Surrogate-model predictions

The strontium–hydrogen complex (Sr_Ge–H_i) in alpha-quartz GeO2 [P3_121, no. 152] was studied in estimated HSE06 hybrid DFT, where its pair binding energy (isolated defects minus complex) for E_F at the CBM equals 1.22 eV.

Within surrogate HSE06 hybrid DFT, the rhenium–zirconium complex (Re_Si–Zr_Si) in zircon-type HfSiO4 (remark: shallow levels aren't counted) is found to have a charge-state transition level (2-/-) under the CBM of 0.9 eV.

Within surrogate HSE06 hybrid DFT, the lithium–nickel complex (Li_i–Ni_i) in AlN (remark: shallow levels aren't counted) is found to have a charge-state transition level (-/0) referenced to the VBM of 5.51 eV.

Within ML-predicted HSE06 hybrid DFT, the scandium–carbon complex (Sc_Ga–C_i) in GaN is found to have a pair binding energy (isolated defects minus complex) for (Sc_Ga-C_i)[+] formed from Sc_Ga[0] + C_i[+] of 0.34 eV.

The barium–fluorine complex (Ba_Zr–F_O) in baddeleyite (ZrO2) was studied in ML-HSE06 hybrid DFT, where its pair binding energy (isolated defects minus complex) for (Ba_Zr-F_O)[+] formed from Ba_Zr[0] + F_O[+] equals 0.61 eV.

Pd on C's site next to Se on C's site in 4H-SiC [P63mc] was studied in ML-estimated HSE06 hybrid DFT (remark: shallow levels aren't counted), where its charge-state transition level (+/2+) referenced to the VBM equals 1.23 eV.

The gallium–copper complex (Ga_Mg–Cu_i) in MgO was studied in surrogate HSE06 hybrid DFT (remark: shallow levels aren't counted), where its charge-state transition level (2-/0) referenced to the VBM equals 6.25 eV.

Diffusion of the Ta_Ti-v_Ti complex in anatase TiO2 (-3 charge state) was studied in ML-estimated r2SCAN meta-GGA, where its migration barrier equals 2.81 eV.

Within ML-estimated HSE06 hybrid DFT, the arsenic–selenium complex (As_Si–Se_O) in α-quartz SiO2 [P3_221, no. 154] is found to have a pair binding energy (isolated defects minus complex) for (As_Si-Se_O)[-] formed from As_Si[-] + Se_O[0] of 1.16 eV.

Within ML-estimated HSE06 hybrid DFT, the arsenic–indium complex (As_O–In_Zn) in ZnO is found to have a pair binding energy (isolated defects minus complex) for (As_O-In_Zn)[0] formed from As_O[-] + In_Zn[+] of 0.76 eV.

Within estimated HSE06 hybrid DFT, the iron–sulfur complex (Fe_Sc–S_O) in cubic Sc2O3 [Ia-3, no. 206] is found to have a pair binding energy (isolated defects minus complex) for neutral pair from neutral constituents of 0.87 eV.

Within estimated HSE06 hybrid DFT, C on O's site next to Fe on In's site in bixbyite In2O3 [Ia-3] is found to have a pair binding energy (isolated defects minus complex) for (C_O-Fe_In)[+] formed from C_O[2+] + Fe_In[-] of 1.91 eV.

The nitrogen–chromium complex (N_C–Cr_i) in C [Fd-3m, no. 227] was studied in estimated HSE06 hybrid DFT, where its pair binding energy (isolated defects minus complex) for (N_C-Cr_i)[2+] formed from N_C[+] + Cr_i[+] equals 0.37 eV.

The iron–lithium complex (Fe_i–Li_i) in ordered Hf0.5Zr0.5O2 [Pc, no. 7] (an ordered alloy) was studied in ML-estimated HSE06 hybrid DFT (remark: shallow levels aren't counted), where its charge-state transition level (+/2+) referenced to the VBM equals 3.39 eV.

C on S's site next to Zn on W's site in 2H-WS2 [P63/mmc] was studied in ML-estimated HSE06 hybrid DFT, where its pair binding energy (isolated defects minus complex) for (C_S-Zn_W)[2-] formed from C_S[-] + Zn_W[-] equals 0.25 eV.

Within surrogate HSE06 hybrid DFT, P on O's site next to interstitial Li in ZrSiO4 [I41/amd] is found to have a pair binding energy (isolated defects minus complex) for (P_O-Li_i)[4+] formed from P_O[3+] + Li_i[+] of -0.46 eV.

A pair made of an oxygen vacancy defect and vanadium at an interstitial site in monoclinic HfO2 [P2_1/c, no. 14] was studied in estimated HSE06 hybrid DFT, where its pair binding energy (isolated defects minus complex) for (v_O-vanadium_i)[+] formed from v_O[+] + vanadium_i[0] equals 1.4 eV.

A pair made of vanadium at an interstitial site and vanadium at an interstitial site in Si was studied in estimated HSE06 hybrid DFT, where its pair binding energy (isolated defects minus complex) for (vanadium_i-vanadium_i)[2+] formed from vanadium_i[+] + vanadium_i[+] equals 0.7 eV.

Within estimated HSE06 hybrid DFT, F on O's site next to Ge on In's site in InGaZnO4 [P2/m] (an ordered alloy) is found to have a pair binding energy (isolated defects minus complex) for E_F at the CBM of -0.33 eV.

The aluminum–fluorine complex (Al_W–F_i) in 2H-WSe2 was studied in ML-estimated HSE06 hybrid DFT (remark: shallow levels aren't counted), where its charge-state transition level (3-/2-) referenced to the VBM equals 1.08 eV.

The magnesium–yttrium complex (Mg_Zn–Y_Zn) in ZnSe was studied in ML-estimated HSE06 hybrid DFT, where its pair binding energy (isolated defects minus complex) for neutral pair from neutral constituents equals 0.05 eV.

Within ML-estimated HSE06 hybrid DFT, N on As's site next to Sb on Ga's site in zinc-blende GaAs [F-43m] is found to have a pair binding energy (isolated defects minus complex) for E_F at the VBM of -0.15 eV.

Within ML-predicted HSE06 hybrid DFT, the scandium–copper complex (Sc_Y–Cu_i) in C-type Y2O3 (remark: shallow levels aren't counted) is found to have a charge-state transition level (2+/3+) referenced to the VBM of 0.45 eV.

Within ML-r2SCAN meta-GGA, Pd migration by the interstitial mechanism in GaP [F-43m] (zinc-blende, charge +2) is found to have a migration barrier of 0.78 eV.